P63/mmc BN(0001) on Fm-3m LiBr(100) | ML-r²SCAN+rVV10 with HSE06 band edges | band offset VBM(BN) − VBM(LiBr) 0.28 eV
I4/mmm Ca4Sb2O(001) covered by F-43m VFeSb(110) | ML-r²SCAN+rVV10 with HSE06 band edges | band offset VBM(VFeSb) − VBM(Ca4Sb2O) 0.15 eV
Fd-3m Ca2Ta2O7(110) on P4mm BaTiO3(100) | ML-r²SCAN+rVV10 with HSE06 band edges | band offset VBM(Ca2Ta2O7) − VBM(BaTiO3) 0.86 eV
I-42d AgAlTe2(110) covered by Fd-3m C(110) | ML-r²SCAN+rVV10 with HSE06 band edges | band offset VBM(C) − VBM(AgAlTe2) -0.34 eV
I-42d ZnSnP2(110) on C2/m Ga2O3(100) | ML-r²SCAN+rVV10 with HSE06 band edges | band offset VBM(ZnSnP2) − VBM(Ga2O3) 2.64 eV
F-43m InP(110) covered by Fm-3m Ar(111) | ML-r²SCAN+rVV10 with HSE06 band edges | band offset VBM(Ar) − VBM(InP) -5.64 eV
P63/mmc BN(0001) covered by I4/mmm Cs2HgO2(110) | ML-r²SCAN+rVV10 with HSE06 band edges | band offset VBM(Cs2HgO2) − VBM(BN) 1.87 eV
I-42d CuInSe2(110) covered by I41/a BaMoO4(001) | ML-r²SCAN+rVV10 with HSE06 band edges | band offset VBM(BaMoO4) − VBM(CuInSe2) -3.43 eV
P42/n Ag4SiO4(101) covered by I4/mmm Sr3Ti2O7(001) | ML-r²SCAN+rVV10 with HSE06 band edges | band offset VBM(Sr3Ti2O7) − VBM(Ag4SiO4) -0.34 eV
F-43m InP(110) on R-3m Ba2NF(0001) | ML-r²SCAN+rVV10 with HSE06 band edges | band offset VBM(InP) − VBM(Ba2NF) -0.57 eV
Pnma CaSnO3(001) covered by P-3m1 SrMg2Sb2(10-11) | ML-r²SCAN+rVV10 with HSE06 band edges | band offset VBM(SrMg2Sb2) − VBM(CaSnO3) 3.52 eV
P-3m1 La2O3(0001) covered by Fm-3m Na2Te(111) | ML-r²SCAN+rVV10 with HSE06 band edges | band offset VBM(Na2Te) − VBM(La2O3) 1.53 eV